Rough figures, taken from calculations and perturbed at random

| formula | symmetry | case | functional | remark | result |
|---|---|---|---|---|---|
| monoclinic HfO2 | P21/c | nearest-neighbor pair of interstitial hydrogen and fluorine replacing an oxygen atom | approximate HSE06 | - | binding energy with pair and constituents neutral 3.05 eV |
| wurtzite GaN | - | complex of Al in place of one Ga atom and an extra, interstitial Ga atom | approximate HSE06 | the host may rearrange around Al_Ga–Ga_i(+1) | binding energy (positive if they attract) (Al_Ga(0) + Ga_i(+1) → Al_Ga–Ga_i(+1)) -0.02 eV |
| zinc-blende SiGe | - | C_Si-V_Si complex, an ordered alloy | approximate HSE06 | C_Si–v_Si(0) can rearrange into a lower defect; C_Si–v_Si can rearrange into a lower defect; C_Si(0) can rearrange into a lower defect | binding energy with pair and constituents neutral 0.36 eV |
| wurtzite AlN | - | complex of C replacing a N atom and Zr in place of one Al atom | approximate HSE06 | - | defect-pair binding energy for C_N(-1) + Zr_Al(+1) → C_N–Zr_Al(0) 1.32 eV |
| C | Fd-3m | Sn at a C site beside Si in place of one C atom | approximate HSE06 | - | neutral binding energy -3.48 eV |
| α-quartz SiO2 | - | C at a Si site paired with a S_O substitution | approximate HSE06 | C_Si–S_O can rearrange into a lower defect; the host may rearrange around C_Si–S_O(+2) | binding energy (positive if they attract) (C_Si(+1) + S_O(+1) → C_Si–S_O(+2)) 2.05 eV |
| HfZrO4 | Pc | Si on Hf's site next to a vacancy of O, an ordered alloy | approximate HSE06 | some electrons of Si_Hf(-2) may be the host's own | binding energy (attraction positive) for Si_Hf(-2) + v_O(0) → Si_Hf–v_O(-2) 0.53 eV |
| zinc-blende GaP | - | N_P-N_P complex | approximate HSE06 | - | binding energy evaluated at mid-gap 0.05 eV |
| bixbyite In2O3 | Ia-3 | Ge in place of one In atom paired with a Sn_In substitution | approximate HSE06 | - | binding energy (positive if they attract) (Fermi level at mid-gap) -0.21 eV |
| 4H-SiC | - | complex of a boron atom occupying a carbon site and an extra, interstitial carbon atom | approximate HSE06 | B_C–C_i(+3) has rearranged away from the named sites | binding energy of the pair in charge state +3 5.46 eV |
| zinc-blende GaAs | F-43m | Be_Ga-V_Ga pair | approximate HSE06 | Be_Ga–v_Ga can rearrange into a lower defect; v_Ga can rearrange into a lower defect | binding energy of the pair in charge state -4 -0.57 eV |
| quartz-type GeO2 | - | F on O's site next to interstitial H | approximate HSE06 | - | binding energy (positive if they attract) (F_O(+1) + H_i(+1) → F_O–H_i(+2)) -0.52 eV |
| β-Si3N4 | - | first-neighbour pair formed by Ti occupying one Si site and the C-on-Si substitution | approximate HSE06 | - | binding energy (positive if they attract) (C_Si(0) + Ti_Si(-1) → C_Si–Ti_Si(-1)) 0.42 eV |
| sapphire (Al2O3) | - | C replacing an Al atom paired with a Cl atom occupying an O site | approximate HSE06 | C_Al–Cl_O can rearrange into a lower defect | charge-conserving binding energy for C_Al(0) + Cl_O(+1) → C_Al–Cl_O(+1) 1.73 eV |
| InGaZnO4 | P2/m | Li_Zn-Sn_In complex, an ordered alloy | approximate HSE06 | - | energy released by the reaction Li_Zn(0) + Sn_In(+1) → Li_Zn–Sn_In(+1) -0.19 eV |
| diamond-cubic Ge | Fd-3m | N_Ge substitutional defect paired with the Ga_Ge substitutional defect at nearest-neighbour distance | approximate HSE06 | - | energy gain upon Ga_Ge(-1) + N_Ge(-1) → Ga_Ge–N_Ge(-2) 0.04 eV |